Machine-learning estimates, not calculations

| formula | symmetry | system | theory | remark | result |
|---|---|---|---|---|---|
| rutile SnO2 | - | nearest-neighbor pair of an extra, interstitial Na atom and Ca replacing a Sn atom | ML-predicted HSE06 | shallow levels aren't counted | transition level above valence band (+1/0) 0.56 eV |
| Hf0.5Zr0.5O2 in hafnia's polar orthorhombic form, with Hf and Zr in alternate (001) planes | - | substitutional Cu on the Zr sublattice paired with F substituting for O | ML-predicted HSE06 | - | binding energy of the neutral pair 5.02 eV |
| ferroelectric orthorhombic HfO2 | - | nearest-neighbor pair of a Na_i interstitial and Si at a Hf site | estimated HSE06 | - | binding energy of the complex formed via Si_Hf(-2) + Na_i(+1) → Si_Hf–Na_i(-1) 1.11 eV |
| wurtzite AlN | - | Ti on Al's site next to interstitial Na | ML-estimated HSE06 | shallow levels aren't counted | +2/+1 thermodynamic level (from VBM) 2.83 eV |
| wurtzite GaN | - | interstitial Co next to interstitial H | ML-predicted HSE06 | shallow levels aren't counted | +3/+2 ionization level above the VBM 0.64 eV |
| β-Ga2O3 | - | lanthanum at a gallium site paired with interstitial fluorine | ML-predicted HSE06 | - | binding energy (positive if they attract) (Fermi level at the host's own trapped hole's level) 0.54 eV |
| zinc-blende GaAs | - | complex of a Te atom occupying an As site and a Cl_i interstitial | estimated HSE06 | shallow levels aren't counted | +2/0 level, VBM-referenced 0.35 eV |
| zinc-blende SiGe | - | 1NN complex of Sn at a site normally held by Ge with the N_Ge substitutional defect, an ordered alloy | ML-predicted HSE06 | - | binding energy (positive if they attract) (N_Ge(-1) + Sn_Ge(0) → N_Ge–Sn_Ge(-1)) 0.28 eV |
| C | Fd-3m | migration of interstitial Cd, diamond-cubic, charge 0 | ML-r2SCAN | - | migration energy 4.36 eV |
| crystalline InGaZnO4, with Ga and Zn ordered in rows | - | As in place of one Zn atom next to the Ga vacancy | surrogate HSE06 | shallow levels aren't counted | thermodynamic 0/-1 level above the valence band 2.72 eV |
| θ-Al2O3 | - | nearest-neighbor pair of a sodium atom at an interstitial site and a lanthanum atom occupying an aluminum site | ML-predicted HSE06 | - | complex binding energy with E_F at the conduction band's bottom 0.66 eV |
| zinc-blende InP | - | As_In-P_In pair | ML-HSE06 | - | stabilization energy of the pair in As_In(0) + P_In(0) → As_In–P_In(0) 0.57 eV |
| rutile TiO2 | - | first-neighbour pair formed by an interstitial Be atom and one Re atom in place of a host Ti atom | surrogate HSE06 | - | pair binding energy (Re_Ti(0) + Be_i(+1) → Re_Ti–Be_i(+1)) 0.24 eV |
| hexagonal La2O3 | - | complex of C occupying one O site and N substituting for O at nearest-neighbour separation | surrogate HSE06 | - | binding energy of the pair in charge state +5 2.66 eV |
| LiTaO3 | R3c | Sn_i with charge +4, rhombohedral | ML-r2SCAN | - | diffusion barrier 3.07 eV |
| Cu2O | Pn-3m | complex of carbon at an oxygen site and a Li_i interstitial | ML-predicted HSE06 | - | binding energy (positive if they attract) (C_O(-1) + Li_i(0) → C_O–Li_i(-1)) 1.34 eV |
| BeO | P63mc | interstitial Ga atoms with charge +3, wurtzite | ML-estimated r2SCAN | - | hopping barrier for long-range diffusion 1.5 eV |
| α-quartz SiO2 | - | O_Si-O_i pair | estimated HSE06 | shallow levels aren't counted | -2/-3 level relative to the VBM 7.7 eV |
| diamond cubic Si | Fd-3m | nearest-neighbor pair of a Mn atom at an interstitial site and a Fe_i interstitial | estimated HSE06 | - | complex binding energy, Fe_i(0) + Mn_i(+1) → Fe_i–Mn_i(+1) 0.63 eV |
| c-In2O3 | - | Mo occupying one In site with one As atom in place of a host O atom as its nearest neighbour | estimated HSE06 | - | binding energy (Fermi level at mid-gap) 0.21 eV |
| 4H-SiC | - | P_C substitutional defect paired with Sb occupying one C site at nearest-neighbour distance | estimated HSE06 | - | fixed-charge binding energy (q = +2) -0.57 eV |
| cubic GaSb | - | complex of carbon in place of one gallium atom and tellurium in place of one antimony atom | surrogate HSE06 | - | binding energy (positive if they attract) (between neutral defects) 0.9 eV |
| β-Si3N4 | - | Ag_Si-Zr_Si complex | ML-predicted HSE06 | - | binding energy (attraction positive) for Ag_Si(-3) + Zr_Si(0) → Ag_Si–Zr_Si(-3) 0.36 eV |
| ZrSiO4 | I41/amd | Al at a Zr site next to Be replacing a Zr atom | estimated HSE06 | - | charge-conserving binding energy for Al_Zr(0) + Be_Zr(0) → Al_Zr–Be_Zr(0) 1.22 eV |